Within ML-DFT-r2SCAN, La7HfN8 [P4/mmm] is found to have a Young's modulus of 188 GPa.
Within ML-DFT-r2SCAN, Sr2Ca24Y4Al3IrF6 [Aea2] is found to have a wavelength (dip in reflectance) of 515 nm.
Within ML-DFT-r2SCAN, BeEu3CaH12 [P63/m] is found to have a distance to the next conduction band of its spin of 0.1 eV.
the Pt (001)–lithium niobate-type LiTaO3 (10−10) interface was studied in ML-r²SCAN+rVV10 (remark: this method failed a lab check), where its work of adhesion (at most twice the metal's surface energy) equals 1.2 J/m².
VIrTe4 [Pm] was studied in ML-r²SCAN+rVV10, where its highest plasma frequency equals 2.2 eV.
Sc6LaSe8 [I4/mcm] was studied in ML-r²SCAN+rVV10, where its reflectance (dip in reflectance) equals 9 %.
HfLa3As2P2 [P3m1] was studied in ML-DFT-r2SCAN, where its states at Fermi level equals 0.33 per eV per atom.
SnSr2SiAs4 [C2/c] was studied in ML-r²SCAN+rVV10 and r²SCAN, where its strongest infrared line equals 359 cm-1.
WCoBiO6 [Cc] was studied in ML-r²SCAN+U, where its vibrational free energy (298 K) equals 33 meV/atom.
Eu7Zn6CrO18 [P4/mmm] was studied in ML-r²SCAN+U, where its reflectance (633 nm) equals 11 %.
YV2 [Fd-3m] was studied in ML-DFT-r2SCAN, where its unscreened plasma energy of free electrons equals 2.7 eV.
Within ML-r²SCAN+rVV10, C8H4CuN4NiO4 [P42/mmc] is found to have a vibrational free energy (298 K) of 147 meV/atom.
Al2LaCa3Ba2O9 [P-6] was studied in ML-DFT-r2SCAN, where its bulk over shear modulus equals 1.9.
a film of trigonal La2O3 (0001) on cubic ZnS (110) was studied in ML-r²SCAN+rVV10 with HSE06 band edges, where its conduction offset (film less substrate) equals 0.8 eV.
Within ML-r²SCAN+rVV10, MgCPH6F3 [Pm] is found to have an electron density of states mass of 0.8 m_e.
PtHgP2O7 [C2/c] (temp. 300 K) was studied in ML-DFT-r2SCAN, where its heat capacity weighted anharmonic linewidth percent of frequency equals 4.1.